Estimates, from a fitted model

Columns: ML-estimated highest Raman-active frequency [cm⁻¹]; ML-estimated bulk modulus K [gigapascals]; ML-estimated thermal conductivity [W/(m K)]; ML-estimated enthalpy of formation from the elements [eV per atom]; ML-estimated volume per atom [Å³]
MgGeSb2: 278 49.0 6.5 -0.16 30.4
CaVO3F: 942 84 2.91 -3.06 13.05
ZrMnSe3 (zirconium manganese selenide): 250 44.0 1.57 -1.24 23.4
Dy0.3Lu0.7B12: 1096 218 67 -0.28 8.13
Na2Co(WO4)2: 918 90 2.26 -2.14 12.00
NiSn3O6 (nickel tin oxide): 721 132 4.01 -1.67 12.41
K2NaMn(CN)6 (P21/c): 2110 22.3 1.83 -0.20 17.99
Al0.64In0.13Ga0.184La0.046N: 811 177 7.4 -1.24 11.61